Compound  Space group  Method  Remark  Result
Ca2TlCl5  Cmcm  ML-r2SCAN+rVV10  -  valence-band hole effective mass 2.5 mₑ
R-3m CuCrO2(1-102) on Pm-3m PbTiO3(100)  -  ML-r2SCAN+rVV10  this method failed a lab check  work of separation 1.8 J/m²